Estimates for ideal, clean interfaces

When Pnma IrSi(101)/I4/mmm Gd$_{2}$BiO$_{2}$(001) is calculated with ML-predicted r²SCAN+rVV10, the work of separation is 2.8 J/m².
We ran ML-predicted r²SCAN+rVV10 on Fm$\bar{3}$m HfC(100)/P6$_{2}$22 NbGe$_{2}$(10$\bar{1}$0) and found that its work of separation is 2.45 J/m².
We ran ML-predicted r²SCAN+rVV10 on Cmcm LaRh(010)/Fm$\bar{3}$m Co$_{2}$MnGa(110) and found that its work of separation is 2.64 J/m².
When Y(0001)/brookite-structured TiO$_{2}$(001) is calculated with ML-predicted r²SCAN+rVV10 (remark: this method failed a lab check: a work of adhesion's change between two substrates), the work of separation is 2.81 J/m².
When Im$\bar{3}$m Nb(110)/Fm$\bar{3}$m BaS(100) is calculated with ML-predicted r²SCAN+rVV10 (remark: this method failed a lab check: work of separation), the work of separation is 1.17 J/m².
We ran ML-predicted r²SCAN+rVV10 on P$\bar{3}$1c Ti$_{6}$O(0001)/Fm$\bar{3}$m PbS(100) (remark: this method failed a lab check: work of separation) and found that its work of separation is 2.93 J/m².
When P6$_{4}$22 TaSi$_{2}$(10$\bar{1}$0)/I4/mmm Sr$_{3}$Ti$_{2}$O$_{7}$(001) is calculated with ML-predicted r²SCAN+rVV10 (remark: this method failed a lab check: work of separation), the work of separation is 1.88 J/m².
When P-6m2 MoC(10-10) on I4/mcm Zr2Ni(101) is calculated with ML-predicted r²SCAN+rVV10, the work of separation is 4.69 J/m².